crystal; functional; remark; formation energy per atom (E_form) [eV/atom]
amorphous Co62Al35Hf3; ML-DFT (r2SCAN); a learned potential made the glass; -0.16